compound & theory & mass per unit volume [g cm⁻³] \\
\hline
a-(SiO$_{2}$)$_{0.742}$(Sc$_{2}$O$_{3}$)$_{0.176}$(Y$_{2}$O$_{3}$)$_{0.082}$ & an ML model of a learned potential & 3.01 \\
Ga$_{64}$Sb$_{36}$ metallic glass (at.%) & an ML model of a learned potential & 5.19 \\